Approximate values from a learned model for known or invented materials

With ML-r²SCAN+rVV10, we obtain for the Si2CN4 (100)/NdPO4 (011) interface (remark: this method failed a lab check) a work of separation W_sep of 1.18 J m-2. With ML-r²SCAN+rVV10, we obtain for the (001) SbS2 surface in C2/m a valence band maximum below the vacuum level of 5.35 eV.